Formula, Method, Density [g/cm^3]
amorphous Sb31Te26Se43, an ML model of a learned potential, 5.46
56.5Sc2O3·17.4Ta2O5·12.2SiO2·13.9TiO2 glass, an ML model of a learned potential, 4.73
amorphous As51Ta40Y9 oxynitride with 34% N, an ML model of a learned potential, 5.84
59.5La2O3·20.7Al2O3·19.8SrO glass, an ML model of a learned potential, 5.31
amorphous Si34Se43S23, an ML model of a learned potential, 2.55
Ge32Sb9Se59 glass, an ML model of a learned potential, 4.56
Ge22Sb9S69 glass, an ML model of a learned potential, 2.73
Si0.57Mg0.35Sc0.08O1.294N0.211 glass, an ML model of a learned potential, 2.72
Al0.67Si0.33O1.543N0.081 glass, an ML model of a learned potential, 2.71
Ge23As33Te15Se29 glass, an ML model of a learned potential, 4.63
Si0.7Ta0.13Sr0.13Ti0.04O1.336N0.399 glass, an ML model of a learned potential, 3.54
Ge0.71Ti0.29O1.43N0.38 glass, an ML model of a learned potential, 3.85